# Output of a DFT surrogate for possibly hypothetical materials (not simulated directly)

[ML-DFT-r2SCAN] monoclinic ZnAl₂Te₂S₂ (space group C2): isochoric specific heat at 298 K = 0.360 J/(g K)
[ML-r2SCAN+rVV10] monoclinic MgBeHBrCl₂ (space group C2/m): isochoric specific heat at 298 K = 0.620 J/(g K)
[ML-DFT-r2SCAN] orthorhombic Mg₃RhGa (space group Pmmn): isochoric specific heat at 298 K = 0.468 J/(g K)
[ML-DFT-r2SCAN] trigonal Mn₂Fe(NiN)₆ (space group P-31m): isochoric specific heat at 298 K = 0.495 J/(g K)
[ML-DFT-r2SCAN] monoclinic Rb₆Ti₂O₇ (space group P2₁/c): isochoric specific heat at 298 K = 0.446 J/(g K)
[ML-DFT-r2SCAN] rhombohedral TlBrF₆ (space group R-3): isochoric specific heat at 298 K = 0.428 J/(g K)
[ML-r2SCAN+rVV10] orthorhombic Cs₉SbTeAu₃I₇ (space group Pnma): isochoric specific heat at 298 K = 0.176 J/(g K)
[ML-r2SCAN+rVV10] orthorhombic Sr₂InGaTe₅ (space group Cmc2₁): isochoric specific heat at 298 K = 0.220 J/(g K)
[ML-r2SCAN+rVV10] rhombohedral BeSnSbP (space group R3m): isochoric specific heat at 298 K = 0.311 J/(g K)
[ML-DFT-r2SCAN] Zr5O4 (space group P1): isochoric specific heat at 298 K = 0.363 J/(g K)
[ML-DFT-r2SCAN] monoclinic Sr₂Bi₂O₂Se₃ (space group C2/m): isochoric specific heat at 298 K = 0.239 J/(g K)
[ML-DFT-r2SCAN] rhombohedral Hf₂CO (space group R-3m): isochoric specific heat at 298 K = 0.205 J/(g K)